Neural-network predictions for real and hypothetical materials (not calculations):

Within ML-DFT-r2SCAN, the Ge_Zn + Zn_Ge antisite pair in Zn₂Ge₃O₈ (space group No. 12) (charge: 0) is found to have a formation energy of a close antisite pair of 1.7 eV.

The U_Sn + Sn_U antisite pair in K₂USn₂S₆ (space group No. 12) (charge: 0) was studied in ML-r2SCAN+rVV10, where its formation energy of a close antisite pair equals 0.1 eV.

The Te_Al + Al_Te antisite pair in Al₈P₆Te₃ (space group No. 156) (charge: 0) was studied in ML-r2SCAN+rVV10, where its formation energy of a close antisite pair equals 4.0 eV.

Within ML-r2SCAN+rVV10, Ce and Ni on each other's sites in Ce3NiS6 (space group Cmc21) (charge: 0) is found to have a formation energy of a close antisite pair of 2.2 eV.

Within ML-DFT-r2SCAN, the F_Se + Se_F antisite pair in Gd₂OSeF₂ (space group No. 176) (charge: 0) is found to have a formation energy of a close antisite pair of 2.7 eV.

Within ML-r2SCAN+U, the Y_Mo + Mo_Y antisite pair in Y₂Mo₂O₇ (space group No. 58) (charge: 0) is found to have a formation energy of a close antisite pair of 2.7 eV.

Within ML-DFT-r2SCAN, the Sn_Cd + Cd_Sn antisite pair in Cd₅Sn (space group No. 187) (charge: 0) is found to have a formation energy of a close antisite pair of 0.1 eV.

Within ML-DFT-r2SCAN, the Cd_Po + Po_Cd antisite pair in CdPo (space group No. 216) (charge: 0) is found to have a formation energy of a close antisite pair of 3.4 eV.

The Cd_Mg + Mg_Cd antisite pair in Mg₃₀CdCaO₃₂ (space group No. 123) (charge: 0) was studied in ML-DFT-r2SCAN, where its formation energy of a close antisite pair equals -0.2 eV.

The Cu_Ni + Ni_Cu antisite pair in Ni₃Cu (space group No. 221) (charge: 0) was studied in ML-DFT-r2SCAN, where its formation energy of a close antisite pair equals -0.1 eV.

Within ML-r2SCAN+rVV10, the Sn_Mn + Mn_Sn antisite pair in MnSn₂O₃ (space group No. 54) (charge: 0) is found to have a formation energy of a close antisite pair of 1.3 eV.

The Bi_Co + Co_Bi antisite pair in BiCoSeO₆ (space group No. 163) (charge: 0) was studied in ML-r2SCAN+U, where its formation energy of a close antisite pair equals 3.1 eV.

Within ML-DFT-r2SCAN, the Ga_Ti + Ti_Ga antisite pair in Ti₆GaO₄ (space group No. 63) (charge: 0) is found to have a formation energy of a close antisite pair of 3.3 eV.

Within ML-DFT-r2SCAN, P and Cu on each other's sites in Cu3(PO4)2 (space group P-1) (charge: 0) is found to have a formation energy of a close antisite pair of 4.8 eV.

The Y_Rh + Rh_Y antisite pair in Y₇RhV₈O₃₂ (space group No. 82) (charge: 0) was studied in ML-r2SCAN+U, where its formation energy of a close antisite pair equals 1.8 eV.

Within ML-r2SCAN+rVV10, the Li_K + K_Li antisite pair in KLiSc₂Te₄ (space group No. 166) (charge: 0) is found to have a formation energy of a close antisite pair of 0.7 eV.